# Approximate values from a learned model for materials that may not exist (not calculations)

- P21/c LaTaO4(001) on Fm-3m MgO(100): ML-r²SCAN+rVV10 (remark: this method failed a lab check) separation work 0.89 J/m²
- Pt₃Ge₂Te [#62]: ML-r²SCAN+rVV10 estimated band-gap energy 0.00 eV
- TiMn₃Al₂ [#123]: ML-DFT (r2SCAN) bare plasma frequency ω_pl 4.20 eV
- Li₂AgP [#63]: an ML model of an optimally tuned hybrid with spin-orbit coupling estimated band-gap energy 0.95 eV
- GaSb/In₀.₈₇₅Al₀.₁₂₅As₀.₅₆₂₅Sb₀.₄₃₇₅ heterojunction, pseudomorphic on In₀.₇₅Al₀.₂₅As(001): ML-HSE06+SOC (remark: this method failed a lab check) conduction band offset E_c(In₀.₈₇₅Al₀.₁₂₅As₀.₅₆₂₅Sb₀.₄₃₇₅) − E_c(GaSb) -0.63 eV
- GaSb/In₀.₀₆₂₅Al₀.₈₁₂₅Ga₀.₁₂₅As₀.₁₈₇₅Sb₀.₈₁₂₅ heterojunction, pseudomorphic on AlAs₀.₁₂₅Sb₀.₈₇₅(110): ML-HSE06+SOC (remark: this method failed a lab check) valence band offset E_v(GaSb) − E_v(In₀.₀₆₂₅Al₀.₈₁₂₅Ga₀.₁₂₅As₀.₁₈₇₅Sb₀.₈₁₂₅) 0.47 eV
- Ta2V2GaFeO12 [Fddd]: ML-r²SCAN+U estimated band-gap energy 0.90 eV
- Cd₂HgZnS₄ [#121]: ML-DFT (r2SCAN) (remark: without LO-TO splitting) ω_max(Γ) 303 cm⁻¹
- amorphous Ge8Te69Se23: ML-r²SCAN with HSE06's shift (remark: a learned potential made the glass; this method failed a lab check) estimated Tauc gap 0.65 eV
- amorphous 77Y₂O₃–23TeO₂ (mol%): ML-r²SCAN+rVV10 (remark: a learned potential made the glass) per-atom formation energy -3.46 eV per atom
- ZnHf6N3 [P21/m]: ML-DFT (r2SCAN) estimated band-gap energy 0.00 eV
- stack with a mixed oxide of germanium (75%) and silver (25%) between amorphous SiO₂ and amorphous HfO₂: ML-DFT (r2SCAN) (remark: a learned potential made the glass; this method failed a lab check; the HfO2 is largely crystalline) threshold voltage shift ΔV_th -0.489 V